Surrogate-model predictions

Mg(0001)/LaAlO3(10−14) (rhombohedral perovskite type)
functional: estimated r2SCAN+rVV10
remark: this method failed a lab check: a work of adhesion's change between two substrates
work of separation: 0.98 J/m²

NiGe(001)/Pt(111) interface
functional: estimated r2SCAN+rVV10
work of separation: 3.55 J/m²